Estimates from a network trained on simulations for possibly hypothetical materials

| compound | symmetry | method | remark | result |
|---|---|---|---|---|
| Ba$_2$TiO$_4$ | Pbam, orthorhombic | ML-DFT-r2SCAN | - | shear modulus 42.2 GPa |
| niobium(110)/1L zirconium diselenide junction | - | ML-r²SCAN+rVV10 with HSE06 band edges | this method failed a lab check | electron barrier 0.35 eV |